Surrogate-model predictions

formula, method, remark, result
CaGeN₂ (001) (I4̄2d)/As₂Te₃ (001) (C2/m) interface, ML-predicted r²SCAN+rVV10, -, work of separation (WoS) 0.74 J/m^2
ScN (100) (Fm3̄m)/SiC (100) (F4̄3m) interface, ML-predicted r²SCAN+rVV10, -, work of separation (WoS) 2.48 J/m^2
Y (0001) deposited on rutile-type TiO₂ (100), ML-predicted r²SCAN+rVV10, this method failed a lab check: a work of adhesion's change between two substrates, interfacial cleavage energy 2.62 J/m^2
Sb₂Te (0001) (P3̄m1)/CuGaS₂ (110) (I4̄2d) interface, ML-predicted r²SCAN+rVV10, this method failed a lab check: work of separation, work of separation (WoS) 0.38 J/m^2
Sb₂Se₃ (100) (Pnma)/ThO₂ (110) (Fm3̄m) interface, ML-predicted r²SCAN+rVV10, -, work of separation (WoS) 0.4 J/m^2
NbN (100) (Fm3̄m)/SiO₂ (001) (P4₁2₁2) interface, ML-predicted r²SCAN+rVV10, this method failed a lab check: work of separation, work of separation (WoS) 1.83 J/m^2
NaCl (110) (Fm3̄m)/SnO₂ (110) (P4₂/mnm) interface, ML-predicted r²SCAN+rVV10, -, work of separation (WoS) 0.73 J/m^2
NbGa₃ (001) (I4/mmm)/SrTiO₃ (110) (Pm3̄m) interface, ML-predicted r²SCAN+rVV10, this method failed a lab check: work of separation, work of separation (WoS) 1.27 J/m^2
LiC (112) (Immm)/La₂O₂S (011̄1) (P3̄m1) interface, ML-predicted r²SCAN+rVV10, -, work of separation (WoS) 0.79 J/m^2
I4/mmm Pt2Si(100) on Pa-3 RuS2(100), ML-predicted r²SCAN+rVV10, this method failed a lab check: work of separation, work of separation (WoS) 1.61 J/m^2
Fm-3m ZrC(100) on F-43m BN(110), ML-predicted r²SCAN+rVV10, this method failed a lab check: work of separation, work of separation (WoS) 0.8 J/m^2
MgAg (100) (Pm3̄m)/MoO₂ (010) (P2₁/c) interface, ML-predicted r²SCAN+rVV10, -, work of separation (WoS) 1.98 J/m^2